AgMg(110) deposited on fluorite-structured CdF$_{2}$(111) by ML-r2SCAN+rVV10 (remark: this method failed a lab check) -> separation work 1.2 J m⁻²
Re(0001) on SrMoO4(001) (scheelite structure) by ML-r2SCAN+rVV10 (remark: this method failed a lab check) -> separation work 1.1 J m⁻²
Cu$_{3}$Au(111) deposited on ζ-Fe2N-structured W$_{2}$C(101) by ML-r2SCAN+rVV10 (remark: this method failed a lab check) -> separation work 3.2 J m⁻²
CuAu(101) deposited on Sr-terminated orthorhombic perovskite-structured SrZrO$_{3}$(101) by ML-r2SCAN+rVV10 (remark: this method failed a lab check) -> separation work 1.0 J m⁻²
Pb(111) deposited on Hf-terminated orthorhombic perovskite-structured SrHfO$_{3}$(010) by ML-r2SCAN+rVV10 (remark: this method failed a lab check) -> separation work 0.6 J m⁻²
Ir(001) on SrO-ended SrTiO3(001) (cubic perovskite structure) by ML-r2SCAN+rVV10 (remark: this method failed a lab check) -> separation work 1.2 J m⁻²
TiAl(101) deposited on spinel-structured ZnGa$_{2}$O$_{4}$(001) by ML-r2SCAN+rVV10 (remark: this method failed a lab check) -> separation work 1.9 J m⁻²
CoAl(110) deposited on B-terminated rhombohedral MoB2-structured MoB$_{2}$(0001) by ML-r2SCAN+rVV10 (remark: this method failed a lab check) -> separation work 3.9 J m⁻²
Ni(111) deposited on monoclinic tungsten trioxide-structured WO$_{3}$($\bar{1}$01) by ML-r2SCAN+rVV10 (remark: this method failed a lab check) -> separation work 0.8 J m⁻²
Ba(110) on WO3(001) (monoclinic tungsten trioxide structure) by ML-r2SCAN+rVV10 (remark: this method failed a lab check) -> separation work 2.8 J m⁻²
Pb(001) deposited on rutile-structured IrO$_{2}$(100) by ML-r2SCAN+rVV10 (remark: this method failed a lab check) -> separation work 1.9 J m⁻²
Cr(110) on LaScO3(100) (orthorhombic perovskite structure) by ML-r2SCAN+rVV10 (remark: this method failed a lab check) -> separation work 2.1 J m⁻²
Tl(0001) deposited on B-terminated aluminium diboride-structured YB$_{2}$(0001) by ML-r2SCAN+rVV10 (remark: this method failed a lab check) -> separation work 2.1 J m⁻²
Pt$_{3}$Sn(111) deposited on A-type sesquioxide-structured La$_{2}$O$_{3}$(0001) by ML-r2SCAN+rVV10 (remark: this method failed a lab check) -> separation work 1.1 J m⁻²
Mg(0001) on Sc2Si2O7(110) (thortveitite structure) by ML-r2SCAN+rVV10 (remark: this method failed a lab check) -> separation work 0.6 J m⁻²
Ni(111) deposited on In$_{2}$O$_{3}$(11$\bar{2}$0) (corundum type) by ML-r2SCAN+rVV10 (remark: this method failed a lab check) -> separation work 2.0 J m⁻²